Estimates from a network trained on simulations for real and hypothetical materials (not simulated directly)

At the ML-r²SCAN level, Ca<sub>2</sub>La<sub>4</sub>Ge<sub>12</sub>Rh<sub>9</sub>Au<sub>3</sub> in P6<sub>3</sub>/mmc shows a states at Fermi level with spin-orbit coupling of 0.413 per eV per atom.
At the ML-r²SCAN level, Pd<sub>5</sub>GaSn in P4/mmm shows a states at Fermi level with spin-orbit coupling of 0.309 per eV per atom.